Approximate values: calculated results with some random noise added.

Our approximate r2SCAN with HSE06 band edges estimate of the electron barrier for a CoSi2/Si(111) Schottky junction, with Te segregated at the interface (remark: this method failed its lab check) is about 0.56 eV.
If you need the segregation energy per defect for a Σ = 9 (114) CSL boundary in tungsten whose interstitial voids 1 and 3 are occupied by P and C respectively, approximate r2SCAN (VASP, on a learned potential's structure, cutoff ev: 450, mesh ang: 32, semicore: True) gives -2.5 eV.
The approximate r²SCAN prediction for the segregation energy (from the interior of GaAs) of Sc substituting for Al or Ga at the Al0.25Ga0.75As/GaAs(001) interface (0.78×10¹⁴ cm⁻²) is about -0.03 eV.
Our approximate r²SCAN estimate of the top of the highest hop in which the guest moves for diffusion of O-site Cl via O vacancies in Al2O3 (No. 12, θ-phase, q=+1) (remark: At the highest saddle the closed shell isn't the lowest electronic state) is 3.98 eV.
Q: What is the approximate HSE06 metastable transition level above valence band (0/-1) for the F_O defect in ZrSiO4 (No. 141) (remark: the host may rearrange around F_O(-1))? A: 4.96 eV.
Here the binding energy (positive if they attract) (between neutral defects) for the Fe_Ga-Sc_Ga complex in hexagonal GaN is given by approximate HSE06 as -0.34 eV.
[approximate HSE06] The partition energy (inside Ge less inside Si) for selenium substituted for germanium or silicon at the interface of Ge grown on Si(110) (1.59×10¹⁴ cm⁻²) is about -0.30 eV.
The approximate r²SCAN result for the lowest energy found relative to the nearest pair (charge -4, 4.65 Å apart) of the N_O-V_La complex in rhombohedral AlLaO3 (No. 167) is about 0.06 eV.
For the F_i defect in bixbyite In2O3 (No. 206) (remark: F_i can rearrange into a lower defect), the transition level above valence band (0/-1) expected from approximate r²SCAN is about -0.17 eV.
In approximate HSE06, the metastable transition level above valence band (-1/-2) associated with the F_O-Ga_Hf complex in ZrHfO4 (No. 7, long-range-ordered alloy) (remark: the host may rearrange around F_O–Ga_Hf(-2)) is about 4.4 eV.
Within the approximate r²SCAN approximation, the segregation energy (from the interior of GaAs) for Al0.25Ga0.75As on GaAs(001) with H incorporated interstitially at the interface (1.56×10¹⁴ cm⁻²) takes the value about -0.1 eV.
Approximate r²SCAN | diffusion of Cu-site W via Cu vacancies in Cu (No. 225, fcc) | solute-vacancy binding energy (positive if they attract) | about 0.05 eV
As for vanadium diffusing interstitially in SnO (No. 129, tetragonal, q=+2, unpaired electrons: 3), the upper bound on the migration barrier (in all three dimensions) with approximate r²SCAN comes out at about 1.57 eV.
Checked the approximate HSE06 binding energy (positive if they attract) (between neutral defects) for the Sb_Ge-Sn_Ge complex in diamond-cubic Ge and got about 0.35 eV.
Estimated binding energy (positive if they attract) (Fermi level at the valence band's top) for Si on Ga's site next to a vacancy of O in InGaZnO4 (P2/m, an ordered alloy) (approximate HSE06): about -0.44 eV.
For diffusion of Zn-site Al via Zn vacancies in ZnTe (No. 216, zinc-blende, q=-1), the migration barrier (in all three dimensions) at the approximate HSE06 level of theory is about 1.45 eV.
